Surrogate-model predictions

formula	theory	remark	result
Pm-3m FeNi3(111) on Fm-3m PbSe(111)	ML-estimated r²SCAN+rVV10	this method failed a lab check: work of separation	work of separation (WoS) 0.96 J m⁻²
Ba3P2O8 (01-15) covered by rhombohedral MoS2 (0001)	ML-estimated r²SCAN+rVV10	-	work of separation (WoS) 0.39 J m⁻²
Ta3N5 (001) covered by ErAs (100)	ML-estimated r²SCAN+rVV10	this method failed a lab check: work of separation	work of separation (WoS) 1.44 J m⁻²
GdScO3 (001) covered by PtSn2 (110)	ML-estimated r²SCAN+rVV10	this method failed a lab check: work of separation	work of separation (WoS) 0.91 J m⁻²
I-42m Cu2CdGeTe4(001) on P4/nmm LaCuOS(001)	ML-estimated r²SCAN+rVV10	-	work of separation (WoS) 0.9 J m⁻²
LiZnP (110) covered by MgAu (111)	ML-estimated r²SCAN+rVV10	this method failed a lab check: work of separation	work of separation (WoS) 1.26 J m⁻²
Rh(001) on NbC(110) (rock salt structure)	ML-estimated r²SCAN+rVV10	this method has passed no lab check, and failed one on pairs that react	interfacial cleavage energy 5.14 J m⁻²
Co2FeAl (100) covered by PdCu3 (110)	ML-estimated r²SCAN+rVV10	-	work of separation (WoS) 3.3 J m⁻²
Os (10-11) covered by Tm (10-11)	ML-estimated r²SCAN+rVV10	-	work of separation (WoS) 4.56 J m⁻²
Ag3Sn (100) covered by ZrTe (11-20)	ML-estimated r²SCAN+rVV10	-	work of separation (WoS) 1.31 J m⁻²
KNdS2 (10-14) covered by YPt3 (110)	ML-estimated r²SCAN+rVV10	this method failed a lab check: work of separation	work of separation (WoS) 1.79 J m⁻²
Ag2BaSnS4 (001) covered by Sr2GeSe4 (100)	ML-estimated r²SCAN+rVV10	-	work of separation (WoS) 0.43 J m⁻²
P6222 NbGe2(10-11) on P4/mmm MnPt(001)	ML-estimated r²SCAN+rVV10	-	work of separation (WoS) 3.25 J m⁻²
hexagonal CdSe (11-20) covered by Ni2Ge (100)	ML-estimated r²SCAN+rVV10	this method failed a lab check: work of separation	work of separation (WoS) 1.1 J m⁻²
Ta2O5 (110) covered by CdF2 (111)	ML-estimated r²SCAN+rVV10	-	work of separation (WoS) 0.98 J m⁻²
LaSF (001) covered by CuInSe2 (110)	ML-estimated r²SCAN+rVV10	-	work of separation (WoS) 0.67 J m⁻²
KYS2 (0001) covered by ThSe (100)	ML-estimated r²SCAN+rVV10	this method failed a lab check: work of separation	work of separation (WoS) 0.15 J m⁻²
AlB2-type YSi2 (10-10) covered by HoMg (110)	ML-estimated r²SCAN+rVV10	-	work of separation (WoS) 2.29 J m⁻²
P6/mmm HfB2(10-11) on P63/mmc Lu(10-10)	ML-estimated r²SCAN+rVV10	-	work of separation (WoS) 3.41 J m⁻²
TiAlN2 (001) [rock salt (100)] covered by Ru (10-11)	ML-estimated r²SCAN+rVV10	-	work of separation (WoS) 3.83 J m⁻²
Fm-3m Al(110) on Pnnm InS(100)	ML-estimated r²SCAN+rVV10	this method failed a lab check: work of separation	work of separation (WoS) 0.93 J m⁻²
P63/mmc PdTe(10-10) on P4/mcc TaTe4(100)	ML-estimated r²SCAN+rVV10	-	work of separation (WoS) 0.37 J m⁻²
Pnma Ca2SiO4(010) on Pca21 HfO2(210)	ML-estimated r²SCAN+rVV10	-	work of separation (WoS) 2.54 J m⁻²
Cmcm ZrGe2(010) on P63/mmc SrAgP(10-10)	ML-estimated r²SCAN+rVV10	this method failed a lab check: work of separation	work of separation (WoS) 1.24 J m⁻²